Output of a DFT surrogate for known or invented materials (not calculations)

Q: What does ML-r2SCAN meta-GGA give for monoclinic Sc<sub>4</sub>Rb<sub>2</sub>O<sub>7</sub> (C2/c, #15)?
A: The electron effective mass is 1.55 m0.

Task: estimate the ML-r²SCAN+U result for triclinic Fe<sub>5</sub>TaP<sub>6</sub>O<sub>24</sub> (P1, #1).
Answer: electron effective mass 27.3 m0

Q: What does ML-r²SCAN+U give for Ca2Cu[B(OH)4]2(OH)4 (P-1)?
A: The electron effective mass is 30 m0.

Q: What does ML-r²SCAN+rVV10 give for triclinic Au<sub>3</sub>PbEu<sub>2</sub>Sr<sub>2</sub>Cl<sub>25</sub> (P1, #1)?
A: The electron effective mass is 16.6 m0.